Learned estimates of DFT results (not calculations)

| crystal | space group | method | remark | highest phonon wavenumber at q = 0 (without LO–TO splitting) [cm⁻¹] |
|---|---|---|---|---|
| Al$_4$Na$_9$AsO$_{13}$ | No. 143 | ML-r2SCANh | without LO-TO splitting | 911 |
| GaSiN3 | Pnma | ML-r2SCAN meta-GGA | without LO-TO splitting | 1046 |
| SnCr$_2$MnO$_6$ | No. 146 | ML-r2SCAN+U | without LO-TO splitting | 658 |
| BrOF3 | P212121 | ML-r2SCAN+rVV10 | without LO-TO splitting | 880 |